Surrogate-model predictions

Compound; Method; Remark; Result
orthorhombic CsPbBr3 (010) covered by SrHfO3 (010); ML-r2SCAN+rVV10; -; work of interfacial separation 0.98 J/m²
MgAg (110) covered by Yb (110); ML-r2SCAN+rVV10; -; work of interfacial separation 1.54 J/m²
CaSc2O4 (001) covered by TiW (100) [bcc (100)]; ML-r2SCAN+rVV10; this method failed a lab check: work of separation; work of interfacial separation 2.33 J/m²
hexagonal La (0001) covered by NdB6 (111); ML-r2SCAN+rVV10; -; work of interfacial separation 2.19 J/m²
AlB2-type YSi2 (10-10) covered by YH2 (110); ML-r2SCAN+rVV10; -; work of interfacial separation 1.69 J/m²
Ta2N (11-2-1) covered by Na (100); ML-r2SCAN+rVV10; -; work of interfacial separation 1.11 J/m²
Sr2Nb2O7 (010) covered by CaZrO3 (010); ML-r2SCAN+rVV10; -; work of interfacial separation 0.99 J/m²
Pnma TiB(001) on Fm-3m SrS(100); ML-r2SCAN+rVV10; this method failed a lab check: work of separation; work of interfacial separation 1.26 J/m²
P21/m Bi2In4S9(100) on F-43m SiGe(110); ML-r2SCAN+rVV10; -; work of interfacial separation 0.97 J/m²
I4/mcm Fe2B(101) on P63/mmc Hf2S(10-12); ML-r2SCAN+rVV10; -; work of interfacial separation 3.82 J/m²
I4/mcm Hf2Ge(112) on Pnma LaGaO3(110); ML-r2SCAN+rVV10; this method failed a lab check: work of separation; work of interfacial separation 2.59 J/m²
Fd-3m LiZn(100) on Cmcm NiB(010); ML-r2SCAN+rVV10; -; work of interfacial separation 2.97 J/m²
C2/m TiO(20-1) on I41/amd Mo2N(001); ML-r2SCAN+rVV10; -; work of interfacial separation 4 J/m²
P4/mmm CuAu(101) on Pm-3m RbAu(100); ML-r2SCAN+rVV10; this method failed a lab check: work of separation; work of interfacial separation 1.3 J/m²
P21/c MoO2(100) on I4/mmm Pt2Si(101); ML-r2SCAN+rVV10; -; work of interfacial separation 1.11 J/m²
MoSe2 (0001) covered by Na (110); ML-r2SCAN+rVV10; this method failed a lab check: work of separation; work of interfacial separation 0.77 J/m²
Pd20Te7 (11-20) covered by FeNi (001); ML-r2SCAN+rVV10; -; work of interfacial separation 3.04 J/m²
Cs2S (100) covered by Nb2GaC (0001); ML-r2SCAN+rVV10; this method failed a lab check: work of separation; work of interfacial separation 0.66 J/m²
CoSi2 (110) covered by Co2MnSn (110); ML-r2SCAN+rVV10; -; work of interfacial separation 3.85 J/m²
PtSi (100) covered by HoTe (100); ML-r2SCAN+rVV10; -; work of interfacial separation 1.85 J/m²
Sb (0001) on top of SrF2 (110); ML-r2SCAN+rVV10; this method failed a lab check: a work of adhesion's change between two substrates; work of separation (WoS) 0.22 J/m²
Ca4As2O (001) covered by ferroelectric orthorhombic HfO2 (100); ML-r2SCAN+rVV10; -; work of interfacial separation 0.93 J/m²
V3Si (110) covered by Pd (111); ML-r2SCAN+rVV10; -; work of interfacial separation 5.12 J/m²
CoGa (110) covered by TaB2 (10-11); ML-r2SCAN+rVV10; -; work of interfacial separation 3.09 J/m²
Ce (001) on top of B-terminated MgB2 (10−14); ML-r2SCAN+rVV10; this method has passed no lab check, and failed one on pairs that react; work of separation (WoS) 2.65 J/m²
Pm-3m LaSn3(111) on P3121 Se(10-10); ML-r2SCAN+rVV10; this method failed a lab check: work of separation; work of interfacial separation 0.95 J/m²
NbRh3 (111) covered by Ir2Si (001); ML-r2SCAN+rVV10; -; work of interfacial separation 4.37 J/m²
ScSi (010) covered by Ti5Si3 (0001); ML-r2SCAN+rVV10; -; work of interfacial separation 2.51 J/m²
Ge (110) covered by Rb2PtCl6 (110); ML-r2SCAN+rVV10; -; work of interfacial separation 0.6 J/m²
ZrS2 (0001) covered by NbB (010); ML-r2SCAN+rVV10; this method failed a lab check: work of separation; work of interfacial separation 2.4 J/m²